A machine-learned model estimated all of the following values to approximate the stated functional; they are not calculations or measurements. Some random noise has been added.

Within the surrogate r2SCAN approximation, the interfacial work of separation (both surfaces relaxed, impurity retained by the one that binds it more strongly) for the Cu(111)/HfN(001) stack with 11.8 atoms/nm² of sulfur between the layers (remark: not checked against measurements) takes the value 1.0 J m⁻².
As for a H–Cu defect pair (H_Si–Cu_i) in zincblende SiGe (compositionally ordered alloy), the binding energy (positive if they attract) (between neutral defects) with surrogate HSE06 comes out at about 3.2 eV.
In surrogate r2SCAN, the minimum segregation energy (interface minus semiconductor interior, at the most favourable site) associated with the magnesium-on-Si substitution at the junction of ScAg and Si(110) (remark: an idealized interface) is -2.4 eV.
If surrogate HSE06 is used for the complex formed when the nickel interstitial joins a vacancy decorated with one B on adjacent substitutional sites in diamond-cubic Ge (Fd-3m), the resulting trap binding energy (last interstitial only, all species neutral, positive if trapped) is 3.4 eV.
For the interface segregation energy (lowest-energy interface site minus semiconductor bulk site) for the Yb (fcc)/SiGe(110) interface with bismuth substituting for Si (remark: an idealized interface), the surrogate r2SCAN value is -1.96 eV.
The entry for Zr on Ti's site next to interstitial Ru in anatase TiO2 (I41/amd) records the surrogate HSE06 Eb (neutral defects, energy released on pairing) as about 0.6 eV.
Method: surrogate r2SCAN; property: relaxed film-substrate work of separation; structure: an interface holding nitrogen at 7.7 atoms per nm² between NiAl(110) and Y-terminated YB₂(11-21) (remark: not checked against measurements); value: about 0.26 J m⁻².
Applied to the Mn-B pair (Mn(i)–B(Ge)) in diamond-cubic germanium, surrogate HSE06 gives the binding energy (positive if they attract) (between neutral defects) as 1.71 eV.
For Ag(001) on Nb₂O₅(111) with 6.0e14 fluorine atoms per square centimetre where the two meet (remark: this method failed a lab check: a work of adhesion's change between two substrates), the impurity-modified work of separation at the surrogate r²SCAN+rVV10 level of theory is 1.0 J m⁻².
The surrogate HSE06 binding energy (positive if they attract) (between neutral defects) for the Au-Au pair (Au_i–Au_i) in diamond-cubic germanium is about 1.9 eV.
Here the relaxed separation work for Ni(111) on α-silicon nitride-structured Si₃N₄(0001) with 5.8e14 nitrogen atoms per square centimetre trapped beneath the film (remark: not checked against measurements) is given by surrogate r2SCAN as 1.6 J m⁻².
